| Compound | Space group | System | Functional | Remark | Result |
|---|---|---|---|---|---|
| RbGa4Ag3Ge4Se3S9 | No. 7 | Ge–Ga exchange defect, charge: 0 | ML-r²SCAN+rVV10 | - | energy to exchange two nearby atoms 0.9 eV |
| CaCu4Ag | No. 216 | - | ML-DFT (r2SCAN) | - | bulk modulus 100 GPa |
| SrNb2AgW2O12 | R-3m | - | ML-r²SCAN+rVV10 | - | formation energy -2.5 eV/atom |
| Al2Te5 | No. 12 | F_Te | ML-r²SCAN+rVV10 with HSE06 band edges | further charges may be stable | transition level above valence band (+1/0) 0.8 eV |
| K5Mo4SbO16 | No. 15 | - | ML-hybrid DFT (HSE06) | - | electronic permittivity 3.0 |
| BeGaSiP3 | No. 44 | - | ML-DD-RSH-CAM with spin-orbit coupling | - | estimated band gap 1.5 eV |
| amorphous Si63Ni15Ge12La10 oxide | - | - | ML-r²SCAN+rVV10 | a learned potential made the glass | formation energy -2.8 eV/atom |
| amorphous Ga2O3-ZnO (molar ratio 73.9:26.1) | - | - | ML-r²SCAN+rVV10 | a learned potential made the glass | Young's modulus 110 GPa |
| C14H11N2O11Dy | No. 2 | - | ML-r²SCAN+rVV10 | - | electron effective mass 7 m_e |
| amorphous In2O3-GeO2-Al2O3-ZnO (molar ratio 32.1:50:10.7:7.1) | - | - | ML-r²SCAN+rVV10 | a learned potential made the glass | Young's modulus 99 GPa |
| junction between KxAg1−xSbO3 (x = 0.5) and KTaO3, (001) orientation, at the in-plane lattice constant of LaAl0.5Ga0.5O3 | - | - | an ML model of a dielectric-dependent hybrid with spin–orbit coupling | this method failed a lab check | electron barrier from the first layer into the second 1.9 eV |
| ordered Mg0.5Zn0.5S | No. 26 | Li_Mg | ML-hybrid DFT (HSE06) | further charges may be stable | transition level above valence band (0/-1) 0.6 eV |